Estimated by a model fitted to DFT

## ε-GaSe (0001) covered by Sb (011̄5)
estimated r2SCAN+rVV10 results
remark: this method failed a lab check: work of separation
work of separation: 0.18 J/m²

## Sr₂TiO₄ (001) covered by RbBr (100)
estimated r2SCAN+rVV10 results
work of separation: 0.33 J/m²

## BaZrO₃ (100) covered by Ti₃InN (100)
estimated r2SCAN+rVV10 results
remark: this method failed a lab check: work of separation
work of separation: 3.18 J/m²

## DyCl₃ (021) covered by ZrTe (101̄1)
estimated r2SCAN+rVV10 results
remark: this method failed a lab check: work of separation
work of separation: 0.99 J/m²

## Nb₃Te₄ (101̄0) covered by TiSb₂ (101)
estimated r2SCAN+rVV10 results
work of separation: 1.28 J/m²

## LiBr (100) covered by MgO (100)
estimated r2SCAN+rVV10 results
work of separation: 0.35 J/m²

## NbTe₄ (111) covered by β-MoTe₂ (001)
estimated r2SCAN+rVV10 results
work of separation: 0.24 J/m²

## I4/mmm ZrH2(101) on I-42d SiO2(001)
estimated r2SCAN+rVV10 results
remark: this method failed a lab check: work of separation
work of separation: 1.84 J/m²

## ZnTiO₃ (101̄4) (ilmenite type)–NiAl (110) interface
estimated r2SCAN+rVV10 results
remark: this method failed a lab check: a work of adhesion's change between two substrates
work of separation: 1.71 J/m²

## CaCd₂Sb₂ (0001) covered by Nb₃Au (111)
estimated r2SCAN+rVV10 results
remark: this method failed a lab check: work of separation
work of separation: 2.12 J/m²

## IrSi (101) covered by Ta₂Si (112)
estimated r2SCAN+rVV10 results
work of separation: 4.14 J/m²

## YGa₂ (101̄1) covered by FeRh (100)
estimated r2SCAN+rVV10 results
work of separation: 3.05 J/m²

## Ni₃B (010) covered by ScSb (100)
estimated r2SCAN+rVV10 results
work of separation: 2.83 J/m²

## Pnma SrRuO3(100) on P6/mmm ZrB2(0001)
estimated r2SCAN+rVV10 results
work of separation: 4 J/m²

## Nb₂Se (001) covered by Mo₃B₂ (100)
estimated r2SCAN+rVV10 results
work of separation: 2.57 J/m²

## CuInSe₂ (103) covered by ScAl₃ (111)
estimated r2SCAN+rVV10 results
remark: this method failed a lab check: work of separation
work of separation: 1.57 J/m²

## BaSiO₃ (001) covered by Cu (110)
estimated r2SCAN+rVV10 results
remark: this method failed a lab check: work of separation
work of separation: 0.79 J/m²

## Y₂BiO₂ (001) covered by hexagonal C (0001)
estimated r2SCAN+rVV10 results
work of separation: 1.29 J/m²

## Tm (0001) covered by TiO (201̄)
estimated r2SCAN+rVV10 results
work of separation: 2.75 J/m²

## P63/mmc Sr(0001) on P6/mmm LaCu2(0001)
estimated r2SCAN+rVV10 results
work of separation: 2.29 J/m²

## BeS (111)B covered by InGaO₃ (0001)
estimated r2SCAN+rVV10 results
work of separation: 1.47 J/m²

## C (111) (diamond structure)–CoAl (110) interface
estimated r2SCAN+rVV10 results
remark: this method failed its lab check
work of separation: 1.76 J/m²

## ZnSiO₃ (100) covered by ZrMo₂ (111)
estimated r2SCAN+rVV10 results
remark: this method failed a lab check: work of separation
work of separation: 3.44 J/m²

## NiSi (011) covered by Ni₂B (101)
estimated r2SCAN+rVV10 results
work of separation: 4.33 J/m²

## Fm-3m Ag(111) on P63/mmc Ti3SiC2(0001)
estimated r2SCAN+rVV10 results
work of separation: 3.32 J/m²

## TiGa₃ (101) covered by NbAs (001)
estimated r2SCAN+rVV10 results
work of separation: 3.98 J/m²

## I4/m Zr5Te4(110) on Fm-3m NaH(100)
estimated r2SCAN+rVV10 results
remark: this method failed a lab check: work of separation
work of separation: 0.6 J/m²

## LaSe (100) covered by CuAl₂ (211)
estimated r2SCAN+rVV10 results
work of separation: 1.49 J/m²

## P63/mmc Hf(0001) on Cmcm TiSi2(001)
estimated r2SCAN+rVV10 results
work of separation: 4.17 J/m²

## Sr₂TiO₄ (001) covered by MgPd (100)
estimated r2SCAN+rVV10 results
remark: this method failed a lab check: work of separation
work of separation: 1.01 J/m²

## F-43m YPtSb(110) on Im-3 IrSb3(110)
estimated r2SCAN+rVV10 results
work of separation: 1.88 J/m²

## Ta(110) on LaB6(111) (calcium hexaboride structure)
estimated r2SCAN+rVV10 results
remark: this method has passed no lab check, and failed one on pairs that react
work of separation: 3.81 J/m²